Estimated by a model fitted to DFT

Within estimated DFT-r2SCAN, F migration by the vacancy mechanism in GaAs (F-43m) (zinc-blende, on As's site, paired with a vacancy of As, charge +3) is found to have a migration barrier of 2.25 eV. Within ML-estimated DFT-r2SCAN, Ge migration by the interstitial mechanism in ZnSe (F-43m) (zinc-blende, charge +2) is found to have a migration barrier of 0.81 eV. Within ML-estimated DFT-r2SCAN, interstitial Cr (Crᵢ) diffusion in orthorhombic Si₂N₂O (charge state +3) is found to have a migration barrier of 0.81 eV. Hf migration by the interstitial mechanism in LaAlO3 (R-3c) (rhombohedral, charge +4) was studied in ML-estimated DFT-r2SCAN, where its migration barrier equals 2.74 eV.